formula; symmetry; theory; estimated band gap [eV]
Ni2Te2BrCl; Pmm2; ML-r2SCAN+rVV10; 0.0
rhombohedral NaMnBr₃; R-3; ML-r2SCAN+U; 4.1
orthorhombic Ag₂PbHgF₈; Pbcn; ML-r²SCAN; 0.2
triclinic LaPdPtS₂; P-1; ML-r²SCAN; 0.0
triclinic Na₄TiVCl₁₂; P-1; ML-r2SCAN+rVV10; 0.7
TaCsCl3; Immm; ML-r2SCAN+rVV10; 1.2
monoclinic Hg₁₅H₁₀CsNO₄; P2₁; ML-r2SCAN+rVV10; 0.9
monoclinic Cs₈InAl₂; C2/m; ML-r²SCAN; 0.0